Surrogate-model predictions

estimated r2SCAN+rVV10 gives face-centered cubic Pd(111) on a trigonal GaPO₄(101̄0) substrate (remark: this method failed a lab check: work of separation) an ideal work of separation of 0.8 J/m².

estimated r2SCAN+rVV10 predicts that chalcopyrite-type ZnSnSb₂(100) on a tetragonal Cu₂CdSiTe₄(001) substrate has an ideal work of separation of 0.5 J/m².